ML estimates for materials that may not exist (not simulated directly):

film of MgAl2O4(110) [Fd-3m] on AlGaN2(100) [Pmc21] [wurtzite (11-20)], lattice match 3
functional: ML-r2SCAN+rVV10 with HSE06 band edges
valence offset (film less substrate): -1.77 eV